Output of a DFT surrogate for real and hypothetical materials (not first-principles results).

With ML-r2SCAN+rVV10, we obtain for a film of CaO(100) on BaGeF6(01-12) (remark: this method failed a lab check) a work of separation of 0.47 J/m^2. With ML-r2SCAN+rVV10, we obtain for P-3m1 Tm2O2S(0001) on Cmc21 Zn2PN3(100) (remark: this method failed a lab check) a work of separation of 1.35 J/m^2. With ML-r2SCAN+rVV10, we obtain for P4/mmm MnIr(112) on I-42m Cu2CdSnTe4(101) (remark: this method failed a lab check) a work of separation of 2.42 J/m^2. Calculations on Fd-3m LiGa(100) on Imma Ca3GeO(110) with ML-r2SCAN+rVV10 (remark: this method failed a lab check) yield a work of separation of 1.38 J/m^2. Calculations on a film of YZn(100) on AlGaN2(010) [wurtzite (10-10)] with ML-r2SCAN+rVV10 (remark: this method failed a lab check) yield a work of separation of 2.76 J/m^2. Calculations on a film of SrNb2O6(010) on TiO2(110) [P42/mnm] with ML-r2SCAN+rVV10 (remark: this method failed a lab check) yield a work of separation of 1.04 J/m^2. Calculations on a film of β-W(110) on AgAlTe2(110) with ML-r2SCAN+rVV10 (remark: this method failed a lab check) yield a work of separation of 2.48 J/m^2. Calculations on P6/mmm NbAu2(10-10) on F-43m BeSe(110) with ML-r2SCAN+rVV10 (remark: this method failed a lab check) yield a work of separation of 1.76 J/m^2. With ML-r2SCAN+rVV10, we obtain for P63/mmc YCuO2(11-20) on Pnma GaO2H(100) (remark: this method failed a lab check) a work of separation of 0.96 J/m^2. With ML-r2SCAN+rVV10, we obtain for a film of MnF2(100) on MgNb2O6(010) (remark: this method failed a lab check) a work of separation of 1.11 J/m^2. With ML-r2SCAN+rVV10, we obtain for Fm-3m CaS(100) on I4/mcm Ta2Ni(101) (remark: this method failed a lab check) a work of separation of 1.74 J/m^2. With ML-r2SCAN+rVV10, we obtain for Pnma YScO3(100) on P-43m Cu3VSe4(110), fit 2 (remark: this method failed a lab check) a work of separation of 0.95 J/m^2. Calculations on a film of Si(110) on PoO2(110) with ML-r2SCAN+rVV10 (remark: this method failed a lab check) yield a work of separation of 3.05 J/m^2. Calculations on a film of hexagonal CdSe(11-20) on BeSe(110) with ML-r2SCAN+rVV10 (remark: this method failed a lab check) yield a work of separation of 0.23 J/m^2. With ML-r2SCAN+rVV10, we obtain for P4/nmm NaMgAs(001) on Pca21 HfO2(100) (remark: this method failed a lab check) a work of separation of 0.57 J/m^2. With ML-r2SCAN+rVV10, we obtain for P-3m1 Ge2As2Te5(0001) on P21/c As2Se3(010) (remark: this method failed a lab check) a work of separation of 0.30 J/m^2. Calculations on a film of Ca2SiO4(010) on Ag2BaSnSe4(010) with ML-r2SCAN+rVV10 (remark: this method failed a lab check) yield a work of separation of 0.78 J/m^2. With ML-r2SCAN+rVV10, we obtain for a film of GeSb2Te4(0001) on CuAlS2(110) (remark: this method failed a lab check) a work of separation of 0.27 J/m^2. With ML-r2SCAN+rVV10, we obtain for a film of LiI(100) on Sm(0001) (remark: this method failed a lab check) a work of separation of 0.87 J/m^2. With ML-r2SCAN+rVV10, we obtain for a film of CaSe(100) on Ti3Al(0001) (remark: this method failed a lab check) a work of separation of 1.37 J/m^2. Calculations on a film of CoSi2(111) on rhombohedral CuAlO2(01-12) with ML-r2SCAN+rVV10 (remark: this method failed a lab check) yield a work of separation of 1.16 J/m^2. With ML-r2SCAN+rVV10, we obtain for P3221 SiO2(10-10) on P-43m Cu3NbS4(100) (remark: this method failed a lab check) a work of separation of 1.17 J/m^2. With ML-r2SCAN+rVV10, we obtain for a film of ThGe(100) on BeO(10-10) (remark: this method failed a lab check) a work of separation of 0.75 J/m^2. Calculations on I4/mmm La2O2Te(101) on F-43m InP(100) with ML-r2SCAN+rVV10 (remark: this method failed a lab check) yield a work of separation of 0.93 J/m^2. Calculations on a film of CdP2(100) on Ca4P2O(001) with ML-r2SCAN+rVV10 (remark: this method failed a lab check) yield a work of separation of 0.85 J/m^2. With ML-r2SCAN+rVV10, we obtain for a film of Ba3SiO5(112) on Sb2Se3(100) (remark: this method failed a lab check) a work of separation of 0.42 J/m^2. Calculations on a film of CaI2(0001) on Ba3SnO(100) with ML-r2SCAN+rVV10 (remark: this method failed a lab check) yield a work of separation of 0.43 J/m^2. With ML-r2SCAN+rVV10, we obtain for a film of PrMg(110) on CaIn2P2(0001), fit 2 (remark: this method failed a lab check) a work of separation of 2.15 J/m^2. Calculations on a film of Ba2OTe(001) on InP(111)A, fit 2 with ML-r2SCAN+rVV10 (remark: this method failed a lab check) yield a work of separation of 0.57 J/m^2. Calculations on P6/mmm TaB2(0001) on P-3m1 La2O3(0001) with ML-r2SCAN+rVV10 (remark: this method failed a lab check) yield a work of separation of 1.91 J/m^2. Calculations on a film of RuO2(100) on InP(110) with ML-r2SCAN+rVV10 (remark: this method failed a lab check) yield a work of separation of 1.50 J/m^2. Calculations on a film of HfIr3(110) on Tl(10-11) with ML-r2SCAN+rVV10 (remark: this method failed a lab check) yield a work of separation of 2.88 J/m^2.